| formula | space group | case | functional | remark | result |
|---|---|---|---|---|---|
| TaMoN/4H-SiC(0001) Schottky contact | - | - | ML-DFT (r2SCAN) | - | γ$_{int}$ 0.3 J/m² |
| film of hexagonal Ti$_{3}$Se$_{4}$(10-10) on orthorhombic Si$_{2}$N$_{2}$O(110) | - | - | ML-r²SCAN+rVV10 with HSE06 band edges | this method failed a lab check | n-type Schottky barrier 3.8 eV |
| glassy Ni$_{55}$La$_{45}$ | - | - | ML-DFT (r2SCAN) | a learned potential made the glass | mass density ρ$_{m}$ 7.3 g cm⁻³ |
| SiP | #84 | P antisite on the Si site (P$_\text{Si}$) | ML-DD-RSH-CAM | further charges may be stable | charge-state transition level (0/-1) referenced to the VBM 1.8 eV |
| sillenite Bi$_{12}$SiO$_{20}$(110)/rhombohedral FeBO$_{3}$(10-14) interface | - | - | ML-r²SCAN+rVV10 with HSE06 band edges | - | VBM of Bi$_{12}$SiO$_{20}$ relative to FeBO$_{3}$ 1.1 eV |
| In$_{0.875}$Ga$_{0.125}$As/Ga$_{0.5}$Al$_{0.5}$P heterojunction, pseudomorphic on InP(001) | - | - | ML-HSE06+SOC | this method failed a lab check | CBM of Ga$_{0.5}$Al$_{0.5}$P relative to In$_{0.875}$Ga$_{0.125}$As 0.5 eV |
| In$_{0.125}$Ga$_{0.875}$As/GaAs$_{0.5625}$Sb$_{0.4375}$ heterojunction, pseudomorphic on GaAs(110) | - | - | ML-HSE06+SOC | this method failed a lab check | CBM of GaAs$_{0.5625}$Sb$_{0.4375}$ relative to In$_{0.125}$Ga$_{0.875}$As 0.2 eV |
| Rb$_{2}$NiZnSb$_{2}$ (100) | #33 | - | an ML model of the study of adsorption in HSE06 (starting from r²SCAN's structures) | - | HSE06 adsorption energy of H 0.0 eV |
| Cs$_{2}$Zn$_{5}$Sb$_{4}$ | #63 | - | ML-r²SCAN+rVV10 | - | plasma frequency 0.4 eV |
| Nd$_{2}$GaN$_{3}$ | #71 | - | ML-DFT (r2SCAN) | - | rigidity modulus 94 GPa |
| orthorhombic Ca$_{2}$Ge(100)/tetragonal AgInSe$_{2}$(110) interface, lattice match 2 | - | - | ML-r²SCAN+rVV10 with HSE06 band edges | - | VBM of Ca$_{2}$Ge relative to AgInSe$_{2}$ 1.0 eV |
| Zr$_{6}$OHf (2-1-16) | #148 | - | ML-DFT (r2SCAN) | - | E$_{surf}$ 1.9 J/m² |
| Hf$_{5}$Ga$_{3}$/InAlP$_{2}$(110) Schottky contact | - | - | ML-DFT (r2SCAN) | - | γ$_{int}$ -0.2 J/m² |
| BiPt$_{2}$Te$_{3}$ (10-10) | #164 | - | ML-DFT (r2SCAN) | - | ΔE_N* (r2SCAN) 1.9 eV |
| amorphous Sb32P7Te61 | - | - | ML-r²SCAN+rVV10 | a learned potential made the glass | E-modulus 21 GPa |
| Mg$_{3}$WN$_{4}$ | #215 | - | ML-hybrid DFT (HSE06) | - | formation energy from the elements -0.9 eV atom⁻¹ |
| Mg$_{10}$Ag$_{6}$Ga | #162 | - | ML-DFT (r2SCAN) | - | formation energy from the elements -0.1 eV atom⁻¹ |
| PtIn$_{3}$ (110) | #63 | - | ML-RPBE | - | DFT (RPBE) adsorption energy for Cl* -0.8 eV |
| orthorhombic Sr$_{2}$Ge(100)/cubic C(100) interface | - | - | ML-r²SCAN+rVV10 with HSE06 band edges | - | VBM of Sr$_{2}$Ge relative to C 1.1 eV |
| Ta4In11S20 | P31m | - | ML-r²SCAN+D4 | - | rigidity modulus 15 GPa |
| RhVWRu | Fmmm | - | ML-DFT (r2SCAN) | - | plasma frequency 5.5 eV |
| Al$_{10}$Hg$_{2}$Pb$_{3}$Se$_{20}$ | #66 | - | ML-DFT (r2SCAN) | - | low-frequency dielectric constant 22 |
| cubic HfRu(111)/trigonal GeO$_{2}$(10-10) interface | - | - | ML-r²SCAN+rVV10 | this method failed a lab check | work of separation 4.0 J/m² |
| Zr2Ru3In4 | Fmmm | - | ML-DFT (r2SCAN) | - | predicted bandgap 0.0 eV |